Machine-learning estimates, not calculations

ML-predicted r2SCAN+rVV10 gives the PtSn (101̄0) [P6₃/mmc]/rhodium (110) [Fm3̄m] interface a work of separation of 3.25 J/m².

ML-predicted r2SCAN+rVV10 predicts that the Sr₃Sn₂O₇ (100) [Cmcm]/lithium fluoride (100) [Fm3̄m] interface has a work of separation of 0.62 J/m².

ML-predicted r2SCAN+rVV10 predicts that the aluminum diboride (101̄1) [P6/mmm]/BaHfN₂ (001) [P4/nmm] interface (remark: this method failed a lab check: work of separation) has a work of separation of 0.84 J/m².

ML-predicted r2SCAN+rVV10 predicts that the CuAu (110) [P4/mmm]/tin(IV) fluoride (001) [I4/mmm] interface (remark: this method failed a lab check: work of separation) has a work of separation of 0.49 J/m².